ML estimates for possibly hypothetical materials

Q: What does ML-r2SCAN give for Sb3Mn3O11 (Pn-3)?
A: The Young's modulus is 214 GPa.

Task: estimate the ML-r2SCAN result for BaSr7Rh16Se32 (P-1).
Answer: Young's modulus 70 GPa

Q: What does ML-r2SCAN give for Hf2AlSi3Ni2Ag2 (P-4m2)?
A: The Young's modulus is 168 GPa.

Task: estimate the ML-r2SCAN+rVV10 result for Li3La3PuBi3Se12 (I4_1/a).
Answer: Young's modulus 61 GPa

Task: estimate the ML-r2SCAN result for InRh(BO3)2 (R-3).
Answer: Young's modulus 242 GPa

Q: What does ML-r2SCAN+U give for Sr2Ni15Mo5Ru2O16 (Pbam)?
A: The Young's modulus is 200 GPa.

Task: estimate the ML-r2SCAN+rVV10 result for Be2AlO4 (P-1).
Answer: Young's modulus 313 GPa

Task: estimate the ML-r2SCAN+U result for VOF (P41212).
Answer: Young's modulus 181 GPa

Task: estimate the ML-r2SCAN result for Mg2Si(CN2)N2 (P-3m1).
Answer: Young's modulus 165 GPa

Q: What does ML-r2SCAN+rVV10 give for Ca8CuSb5 (I-4)?
A: The Young's modulus is 62 GPa.

Task: estimate the ML-r2SCAN+rVV10 result for CaY2BiTe2 (Immm).
Answer: Young's modulus 83 GPa

Task: estimate the ML-r2SCAN+rVV10 result for Ca2HgCo (Fm-3m).
Answer: Young's modulus 67 GPa

Q: What does ML-r2SCAN give for Sc3FeIn3Sn2 (P-62m)?
A: The Young's modulus is 103 GPa.

Q: What does ML-r2SCAN+D4 give for MnNbTe (P4/nmm)?
A: The Young's modulus is 65 GPa.

Task: estimate the ML-r2SCAN result for SrMgCuGa (P6_3mc).
Answer: Young's modulus 64 GPa

Task: estimate the ML-r2SCAN+rVV10 result for BaLaThAu3Sb4 (Cc).
Answer: Young's modulus 90 GPa

Task: estimate the ML-r2SCAN result for Ca2RuIrGe4 (Amm2).
Answer: Young's modulus 93 GPa

Task: estimate the ML-r2SCAN+rVV10 result for K4Ag14Ba9O18 (C2/m).
Answer: Young's modulus 50 GPa

Q: What does ML-r2SCAN give for Y17N7 (C2/c)?
A: The Young's modulus is 96 GPa.

Q: What does ML-r2SCAN+U give for Ca8Cr5Mo3O24 (P-1)?
A: The Young's modulus is 253 GPa.

Q: What does ML-r2SCAN+rVV10 give for Mg6IrCu5 (C2/m)?
A: The Young's modulus is 99 GPa.

Q: What does ML-r2SCAN give for BSbPb4F14 (C2/m)?
A: The Young's modulus is 39 GPa.

Task: estimate the ML-r2SCAN+rVV10 result for CaY3Si4 (P-1).
Answer: Young's modulus 147 GPa

Task: estimate the ML-r2SCAN result for YP3N6 (P2_1/c).
Answer: Young's modulus 239 GPa

Q: What does ML-r2SCAN+U give for Sr3Cr2O7 (I4/mmm)?
A: The Young's modulus is 216 GPa.

Q: What does ML-r2SCAN give for Nb2N3F (P-1)?
A: The Young's modulus is 189 GPa.

Q: What does ML-r2SCAN+rVV10 give for Li2HgSnO4 (Pnma)?
A: The Young's modulus is 91 GPa.

Q: What does ML-r2SCAN give for Sc2N (I4_1/amd)?
A: The Young's modulus is 212 GPa.

Q: What does ML-r2SCAN+rVV10 give for CdAl2SnAs4 (I-42m)?
A: The Young's modulus is 86 GPa.

Task: estimate the ML-r2SCAN result for TiTcO4 (P21/c).
Answer: Young's modulus 277 GPa

Task: estimate the ML-r2SCAN+rVV10 result for Na2InGa2Si2As (P3m1).
Answer: Young's modulus 78 GPa

Task: estimate the ML-r2SCAN result for Li2Ba2HfSe5 (C2/m).
Answer: Young's modulus 63 GPa